Machine-learning estimates, not calculations

## α-Al2O3, nearest-neighbor pair of Li in place of one Al atom and Hf on the Al site
surrogate HSE06 results
remark: shallow levels aren't counted
ε(0/-1) − E_V: 1.08 eV

## Si-I, C on Si's site next to W on Si's site
estimated HSE06 results
remark: shallow levels aren't counted
+2/+1 level relative to the VBM: 0.07 eV

## Ge-I, substitutional chlorine on the germanium sublattice paired with interstitial chlorine
ML-predicted HSE06 results
remark: shallow levels aren't counted
+2/+1 level relative to the VBM: 0.31 eV

## beta-Ga2O3 [C2/m], interstitial Cl as a nearest neighbour of Cd occupying one Ga site
ML-predicted HSE06 results
remark: shallow levels aren't counted
-1/-2 ionization level above the VBM: 3.94 eV